Estimated by a model fitted to DFT

estimated r2SCAN+rVV10 predicts that YScO3 (100) covered by Pd (100) (remark: this method failed a lab check: work of separation) has a work of separation of 1.7 J/m². estimated r2SCAN+rVV10 gives Cs2TeBr6 (111) covered by PdHg (110) (remark: this method failed a lab check: work of separation) a work of separation of 0.37 J/m². estimated r2SCAN+rVV10 predicts that ThCu2P2 (0001) covered by BeTe (111)B has a work of separation of 1.07 J/m². estimated r2SCAN+rVV10 gives Pnnm Zr2Se(100) on Fdd2 Y3Ge5(010) a work of separation of 1.6 J/m². estimated r2SCAN+rVV10 gives Cmcm TiSi2(010) on Immm RbO(013) (remark: this method failed a lab check: work of separation) a work of separation of 0.43 J/m². estimated r2SCAN+rVV10 predicts that F-43m ZnS(110) on P63/mmc YCuO2(10-10) has a work of separation of 0.75 J/m². estimated r2SCAN+rVV10 gives AcH2 (110) covered by TiAl (101) a work of separation of 1.46 J/m². estimated r2SCAN+rVV10 gives Ta3N5 (110) covered by YZn (110) (remark: this method failed a lab check: work of separation) a work of separation of 2.09 J/m². estimated r2SCAN+rVV10 gives P-6m2 ZrTe(10-10) on Pm-3m Na3OCl(110) (remark: this method failed a lab check: work of separation) a work of separation of 0.39 J/m². estimated r2SCAN+rVV10 gives Cu2ZnSnSe4 (001) covered by AlInAs2 (001) [zincblende (100)] a work of separation of 1.79 J/m². estimated r2SCAN+rVV10 predicts that LiI (100) covered by NdAlO3 (10-14) has a work of separation of 0.57 J/m². estimated r2SCAN+rVV10 predicts that MnAs (10-10) covered by YSi (111) has a work of separation of 1.71 J/m². estimated r2SCAN+rVV10 predicts that Li2PdO2 (001) covered by ZrS (001) (remark: this method failed a lab check: work of separation) has a work of separation of 1.16 J/m². estimated r2SCAN+rVV10 gives AlInAs2 (112) [zincblende (110)] covered by LuS (100) (remark: this method failed a lab check: work of separation) a work of separation of 1.01 J/m². estimated r2SCAN+rVV10 gives RuAl (100) covered by Y2C3 (100) a work of separation of 3.55 J/m². estimated r2SCAN+rVV10 gives BaMg2As2 (0001) covered by Ba2NF (10-14) a work of separation of 1.04 J/m². estimated r2SCAN+rVV10 gives WN (10-12) covered by Ir4Si5 (001) a work of separation of 4.59 J/m². estimated r2SCAN+rVV10 gives SrTe (100) covered by Ti5Al2C3 (0001) (remark: this method failed a lab check: work of separation) a work of separation of 1.23 J/m². estimated r2SCAN+rVV10 gives NaLuS2 (0001) covered by HfSiO4 (100) a work of separation of 0.41 J/m². estimated r2SCAN+rVV10 predicts that Cs2PtCl6 (100) covered by LaGa2 (0001) (remark: this method failed a lab check: work of separation) has a work of separation of 1.96 J/m². estimated r2SCAN+rVV10 predicts that triclinic HfZrO4 (110) [baddeleyite (110)] covered by NbTe2 (10-1) (remark: this method failed a lab check: work of separation) has a work of separation of 0.39 J/m². estimated r2SCAN+rVV10 predicts that TiO2 (101) [I4_1/amd] covered by K3P (10-10) has a work of separation of 0.71 J/m². estimated r2SCAN+rVV10 gives Mo3Si (100) covered by TaB2 (10-12) a work of separation of 4.19 J/m². estimated r2SCAN+rVV10 predicts that Ba3V2O8 (01-12) covered by SiGe (110) has a work of separation of 0.94 J/m².